V3SiC in Cmcm, neutral missing C atom (Va_{C}), C-rich by ML-r²SCAN -> formation energy before relaxation 2.2 eV
KInC3SN4 in P-1 by ML-r²SCAN -> below-gap reflectance 0.08
Sc9Co2Au2C2N5 in R-3m by ML-r²SCAN -> optical absorption per unit volume of a small spherical particle in water between 700 and 1350 nm 7.0 μm²/μm³
KNiI3 in P6_3/mmc by ML-r2SCAN+U+rVV10 -> max. phonon frequency 187 1/cm
CaLa2In in Immm by ML-r²SCAN -> reflectivity at 550 nm 62 %
Co5MnSe8 in F-43m, F at the Se position (F_{Se}) by ML-HSE06 (remark: further charges may be stable) -> E_CBM - E(+/0) 0.5 eV
Cs3KPo2 in P-4m2 by ML-HSE06 -> estimated smallest valence-to-conduction band separation at the same k-point 2.3 eV
BaYIrGa in Amm2 by ML-r²SCAN -> electronic DOS g(E_F) 0.6 per eV per atom
Ca4Mg5Zn5Ga6N4 in Pm by ML-r²SCAN -> interband part of Im ε(ω) at a photon energy of 3 eV 17
Co2(SbO4)(OH) in Pnnm by ML-r2SCAN+U -> largest sphere-integrated spin magnetic moment 2.5 μ_B
Er3La13O24 in C2 by ML-r²SCAN -> maximum TSM electromechanical coupling k² 0 %
Cu2RhF6 in Pnnm by ML-r²SCAN -> absolute value of the spin polarization at E_F 100 %
rhombohedral Zr3O(10-11) with a rock-salt InTe(100) overlayer by ML-r2SCAN+rVV10 -> CPD 1.2 eV
Ir5Pt in Cmmm by ML-r²SCAN -> fraction of incident sunlight absorbed by an opaque specimen 19 %
In3GaO6 in R-3, N on O's site, in the growth that favours it most by ML-r2SCAN with HSE06 band edges (remark: further charges may be stable) -> formation energy (charge +1, Fermi level at VBM) 1.7 eV
Mg3InGa8 in P3m1 by ML-r²SCAN -> reflectivity at 650 nm 86 %
Al3CoTe3Se3 in Cmc2_1 by ML-r2SCAN+U -> net magnetization 0.00 μ_B/atom
Nd3TmZr4O14 in R-3m by ML-HSE06 (remark: 4f levels left out) -> estimated smallest valence-to-conduction band separation at the same k-point 5.0 eV
Zn10I3N5Cl2 in P-1 by ML-r²SCAN -> vibrational free energy at 50 K 43 meV/atom
BaSc2Sb2 in P4/mbm by ML-r2SCAN+rVV10 -> λ_dip (reflectance) 540 nm
CoIr3Pt3Rh in C2/m by ML-r²SCAN -> product of electrical resistivity ρ and carrier mean free path λ 9 ×10⁻¹⁶ Ω m²
MgSn3Se4 in I-42m by ML-r²SCAN -> maximum TSM electromechanical coupling k² 10 %
CaLuSi2 in P2_1/m by ML-r²SCAN -> interband part of Im ε(ω) at a photon energy of 1.5 eV 11
Zr8Ga2Ni3Pd21Pt14 in P6/mmm by ML-LDA -> modulus of elasticity 229 GPa
RbIn4As3Te2 in P-1 by ML-r²SCAN -> ρ 5.1 g/cm^3
Na2Sb4O7 in C2/c by ML-r²SCAN -> strongest IR peak position 387 1/cm
Cd(0001) bonded to matlockite-structured LaOCl(001) by ML-r2SCAN+rVV10 (remark: this method failed a lab check) -> Young–Dupré contact angle 110 deg
BaSbF7 in P21/c by ML-r2SCAN shifted to the HSE06 gap -> absorption threshold for vertical transitions at α = 1 μm⁻¹ 6.5 eV
BaGeSe2 in Pmc21, neutral Se vacancy by ML-r2SCAN+rVV10 -> net magnetic moment of the vacancy supercell relative to the pristine supercell 0.00 μ_B
SrMnO3 in Pnma, at 300 K by ML-r²SCAN -> lattice thermal conductivity 5 W/m-K
VCoSn in F-43m by ML-HSE06 -> estimated fundamental gap including spin–orbit effects 1.2 eV
Zr3Fe2Cu in P4/mmm by ML-r²SCAN -> interband part of Im ε(ω) at a photon energy of 1.25 eV 27